Values estimated by a neural network for real and hypothetical materials (not calculations).

Compound & Theory & Remark & Result \\
\hline
amorphous Zr0.8Si0.2O1.2 on 4H-SiC & ML-r2SCAN with hybrid band edges & a learned potential made the glass; this method failed a lab check & electron barrier from 4H-SiC into Zr$_{0.8}$Si$_{0.2}$O$_{1.2}$ 0.40 eV \\
amorphous Al0.7Ge0.3O0.37N0.86 on GaN & ML-r2SCAN with hybrid band edges & a learned potential made the glass; this method failed a lab check & electron barrier from GaN into Al$_{0.7}$Ge$_{0.3}$O$_{0.37}$N$_{0.86}$ 1.10 eV \\
a-Sc$_{0.7}$La$_{0.3}$O$_{1.5}$/4H-SiC & ML-r2SCAN with hybrid band edges & a learned potential made the glass; this method failed a lab check & electron barrier from 4H-SiC into Sc$_{0.7}$La$_{0.3}$O$_{1.5}$ 0.43 eV \\
a-Zr$_{0.9}$Tb$_{0.1}$O$_{1.95}$/MoSe$_2$ monolayer & ML-r2SCAN with hybrid band edges & a learned potential made the glass; this method failed a lab check; 4f levels left out & electron barrier from MoSe$_2$ into Zr$_{0.9}$Tb$_{0.1}$O$_{1.95}$ 1.62 eV \\
a-Sm$_{0.6}$B$_{0.4}$O$_{1.29}$N$_{0.14}$/4H-SiC & ML-r2SCAN with hybrid band edges & a learned potential made the glass; this method failed a lab check; 4f levels left out & electron barrier from 4H-SiC into Sm$_{0.6}$B$_{0.4}$O$_{1.29}$N$_{0.14}$ 0.79 eV \\
a-Ca$_{0.9}$Al$_{0.1}$O$_{1.05}$/4H-SiC & ML-r2SCAN with hybrid band edges & a learned potential made the glass; this method failed a lab check & electron barrier from 4H-SiC into Ca$_{0.9}$Al$_{0.1}$O$_{1.05}$ -0.38 eV \\
amorphous CaMgO2 on monolayer MoS2 & ML-r2SCAN with hybrid band edges & a learned potential made the glass; this method failed a lab check & electron barrier from MoS$_2$ into CaMgO$_2$ 3.14 eV \\
a-Ga$_{0.7}$Mg$_{0.3}$O$_{1.35}$/GaN & ML-r2SCAN with hybrid band edges & a learned potential made the glass; this method failed a lab check & electron barrier from GaN into Ga$_{0.7}$Mg$_{0.3}$O$_{1.35}$ 0.55 eV \\
a-Mg$_{0.9}$Lu$_{0.1}$O$_{1.05}$/MoS$_2$ monolayer & ML-r2SCAN with hybrid band edges & a learned potential made the glass; this method failed a lab check & electron barrier from MoS$_2$ into Mg$_{0.9}$Lu$_{0.1}$O$_{1.05}$ 3.03 eV \\
a-Ti$_{0.9}$B$_{0.1}$O$_{1.19}$N$_{0.51}$/MoS$_2$ monolayer & ML-r2SCAN with hybrid band edges & a learned potential made the glass; this method failed a lab check & electron barrier from MoS$_2$ into Ti$_{0.9}$B$_{0.1}$O$_{1.19}$N$_{0.51}$ 0.36 eV \\
a-Sc$_{0.5}$Ga$_{0.5}$O$_{1.09}$P$_{0.27}$/4H-SiC & ML-r2SCAN with hybrid band edges & a learned potential made the glass; this method failed a lab check & electron barrier from 4H-SiC into Sc$_{0.5}$Ga$_{0.5}$O$_{1.09}$P$_{0.27}$ 0.29 eV \\
amorphous Si0.8Al0.2O1.9 on GaN & ML-r2SCAN with hybrid band edges & a learned potential made the glass; this method failed a lab check & electron barrier from GaN into Si$_{0.8}$Al$_{0.2}$O$_{1.9}$ 4.00 eV \\
a-Ta$_{0.7}$Zr$_{0.3}$O$_{2.35}$/GaN & ML-r2SCAN with hybrid band edges & a learned potential made the glass; this method failed a lab check & electron barrier from GaN into Ta$_{0.7}$Zr$_{0.3}$O$_{2.35}$ 1.31 eV \\
a-La$_{0.8}$P$_{0.2}$O$_{1.7}$/GaN & ML-r2SCAN with hybrid band edges & a learned potential made the glass; this method failed a lab check & electron barrier from GaN into La$_{0.8}$P$_{0.2}$O$_{1.7}$ 2.36 eV \\
a-Sc$_{0.5}$La$_{0.5}$O$_{1.29}$N$_{0.14}$/WS$_2$ monolayer & ML-r2SCAN with hybrid band edges & a learned potential made the glass; this method failed a lab check & electron barrier from WS$_2$ into Sc$_{0.5}$La$_{0.5}$O$_{1.29}$N$_{0.14}$ 2.98 eV \\
a-Ta$_{0.8}$Nd$_{0.2}$O$_{2.3}$/GaN & ML-r2SCAN with hybrid band edges & a learned potential made the glass; this method failed a lab check; 4f levels left out & electron barrier from GaN into Ta$_{0.8}$Nd$_{0.2}$O$_{2.3}$ 1.47 eV \\
a-MgCaO$_2$/GaN & ML-r2SCAN with hybrid band edges & a learned potential made the glass; this method failed a lab check & electron barrier from GaN into MgCaO$_2$ 1.03 eV \\
a-Sc$_{0.8}$Ti$_{0.2}$O$_{1.6}$/4H-SiC & ML-r2SCAN with hybrid band edges & a learned potential made the glass; this method failed a lab check & electron barrier from 4H-SiC into Sc$_{0.8}$Ti$_{0.2}$O$_{1.6}$ 0.18 eV \\
amorphous Sc2O3 on InAs & ML-r2SCAN with hybrid band edges & a learned potential made the glass; this method failed a lab check & electron barrier from InAs into Sc$_2$O$_3$ 3.30 eV \\
amorphous AlBSe3 on 4H-SiC & ML-r2SCAN with hybrid band edges & a learned potential made the glass; this method failed a lab check & electron barrier from 4H-SiC into AlBSe$_3$ 1.14 eV \\
a-Al$_{0.8}$La$_{0.2}$O$_{1.5}$/InGaSb$_2$ & ML-r2SCAN with hybrid band edges & a learned potential made the glass; this method failed a lab check & electron barrier from InGaSb$_2$ into Al$_{0.8}$La$_{0.2}$O$_{1.5}$ 3.17 eV \\
a-Y$_{0.7}$Lu$_{0.3}$O$_{1.5}$/4H-SiC & ML-r2SCAN with hybrid band edges & a learned potential made the glass; this method failed a lab check & electron barrier from 4H-SiC into Y$_{0.7}$Lu$_{0.3}$O$_{1.5}$ -0.13 eV \\
a-Zr$_{0.6}$Hf$_{0.4}$O$_2$/MoS$_2$ monolayer & ML-r2SCAN with hybrid band edges & a learned potential made the glass; this method failed a lab check & electron barrier from MoS$_2$ into Zr$_{0.6}$Hf$_{0.4}$O$_2$ 1.99 eV \\
a-Sc$_{0.8}$Ho$_{0.2}$O$_{1.29}$N$_{0.14}$/GaN & ML-r2SCAN with hybrid band edges & a learned potential made the glass; this method failed a lab check; 4f levels left out & electron barrier from GaN into Sc$_{0.8}$Ho$_{0.2}$O$_{1.29}$N$_{0.14}$ 1.49 eV \\